# Predictions of a model fitted to DFT for materials that may not exist

We ran ML-r2SCAN on zinc tantalum niobium oxide (ZnTaNbO₆) (space group C2/m, monoclinic) and found that its static εr is 30.8.

When TbBSe₃ (space group Pna2₁, orthorhombic) is calculated with ML-r2SCAN, the static εr is 13.8.

We ran ML-r²SCAN and r²SCAN+rVV10 on scandium indium bismuth sulfide (Sc₂In₄Bi₈S₂₁) (space group R3m, rhombohedral) and found that its static εr is 29.8.

We ran ML-r²SCAN+U and HSE06 on DyInO4 (space group I4122) and found that its static εr is 11.3.

When cesium rhenium oxide (Cs₄Re₂O₉) (space group C2/c, monoclinic) is calculated with ML-r2SCAN, the static εr is 7.7.

We ran ML-r²SCAN+U and HSE06 on lithium magnesium iron oxide (Li₂MgFeO₄) (space group C222₁, orthorhombic) and found that its static εr is 15.9.

When SnAs₄Te₇ (space group P3̄m1, trigonal) is calculated with ML-r2SCAN, the static εr is 204.

We ran ML-r²SCAN+D4 on cesium potassium magnesium chloride (CsKMgCl₄) (space group Pnma, orthorhombic) and found that its static εr is 5.85.

We ran ML-r²SCAN and r²SCAN+rVV10 on ZnIn₂Se₂S₂ (space group P1, triclinic) and found that its static εr is 9.6.

We ran ML-HSE06 on CaPdSeO₆ (space group P2/c, monoclinic) and found that its static εr is 10.7.

When strontium titanium oxide (Sr₃Ti₂O₇) (space group I4/mmm, tetragonal) is calculated with ML-HSE06, the static εr is 114.

When MgAl₂Ge₃Te₃Se₈ (space group P2₁/c, monoclinic) is calculated with ML-r²SCAN and r²SCAN+rVV10, the static εr is 10.7.

We ran ML-r²SCAN and r²SCAN+rVV10 on cesium magnesium chloride (Cs₂MgCl₄) (space group I4/mmm, tetragonal) and found that its static εr is 5.96.

We ran ML-r2SCAN on NaSrAsO₄ (space group P6₁, hexagonal) and found that its static εr is 8.2.

We ran ML-r2SCAN on barium calcium gallium oxide (Ba₁₅Ca₉Ga₄O₃₀) (space group C2/m, monoclinic) and found that its static εr is 23.1.

When K₄SnGe₃O₆ (space group R3̄m, rhombohedral) is calculated with ML-r2SCAN, the static εr is 9.4.